{"formula": "Ti4NiRh", "sg": "P-62m, No. 189", "xc": "ML-r2SCAN", "v_m [km s⁻¹]": 3.24}
{"formula": "Ti2Nb2Ir2GaAl", "sg": "C222, No. 21", "xc": "ML-r2SCAN", "v_m [km s⁻¹]": 3.32}
{"formula": "CaRu4C4", "sg": "P21/m", "xc": "ML-r2SCAN", "v_m [km s⁻¹]": 4.11}
{"formula": "SrNbVO6", "sg": "P2_12_12_1, No. 19", "xc": "ML-r2SCAN", "v_m [km s⁻¹]": 3.48}
{"formula": "NbAu2Rh", "sg": "P4/mmm, No. 123", "xc": "ML-r2SCAN", "v_m [km s⁻¹]": 2.02}
{"formula": "GaSi3N5", "sg": "P-6, No. 174", "xc": "ML-r2SCAN", "v_m [km s⁻¹]": 6.18}
{"formula": "Sr8Si16Ni4Ag9Pd3", "sg": "P-4m2, No. 115", "xc": "ML-r2SCAN", "v_m [km s⁻¹]": 2.91}
{"formula": "Y2Mg4Al4B6WAu4", "sg": "P-6m2", "xc": "ML-r2SCAN", "v_m [km s⁻¹]": 3.51}
{"formula": "Ti3MoGe2", "sg": "Cmmm, No. 65", "xc": "ML-r2SCAN", "v_m [km s⁻¹]": 3.50}
{"formula": "Sr5AgGa2", "sg": "I4/mcm", "xc": "ML-r2SCAN", "v_m [km s⁻¹]": 1.75}
{"formula": "ScNi3Al9", "sg": "R32, No. 155", "xc": "ML-r2SCAN", "v_m [km s⁻¹]": 5.30}
{"formula": "Nb2V2CoNi", "sg": "Amm2, No. 38", "xc": "ML-r2SCAN", "v_m [km s⁻¹]": 3.52}
{"formula": "Sc2MgRh3", "sg": "P-42m", "xc": "ML-r2SCAN", "v_m [km s⁻¹]": 3.30}
{"formula": "Y12Si2SnTe9", "sg": "Pmm2, No. 25", "xc": "ML-r2SCAN", "v_m [km s⁻¹]": 2.82}
{"formula": "Rb3Ca9P7", "sg": "P1, No. 1", "xc": "ML-r2SCAN+rVV10", "v_m [km s⁻¹]": 2.91}
{"formula": "ZrAuAs", "sg": "P-62m, No. 189", "xc": "ML-r2SCAN", "v_m [km s⁻¹]": 2.13}
{"formula": "C17H14CoI2O4", "sg": "P-1, No. 2", "xc": "ML-r2SCAN+rVV10", "v_m [km s⁻¹]": 1.79}
{"formula": "Sc2Au2In", "sg": "Cmmm, No. 65", "xc": "ML-r2SCAN", "v_m [km s⁻¹]": 2.22}
{"formula": "Ca4CoCu6Pt", "sg": "F-43m", "xc": "ML-r2SCAN", "v_m [km s⁻¹]": 2.50}
{"formula": "Ba2MgZn2As2O2", "sg": "I4/mmm, No. 139", "xc": "ML-r2SCAN", "v_m [km s⁻¹]": 2.96}
{"formula": "FeIn5Se8", "sg": "C2, No. 5", "xc": "ML-r2SCAN+rVV10", "v_m [km s⁻¹]": 1.80}
{"formula": "SrCr2InSn", "sg": "P4/nmm", "xc": "ML-r2SCAN", "v_m [km s⁻¹]": 2.52}
{"formula": "Ga2SeS2", "sg": "R-3m, No. 166", "xc": "ML-r2SCAN+rVV10", "v_m [km s⁻¹]": 2.37}
{"formula": "Cs3FeF6", "sg": "P2_1/c, No. 14", "xc": "ML-r2SCAN+U", "v_m [km s⁻¹]": 1.80}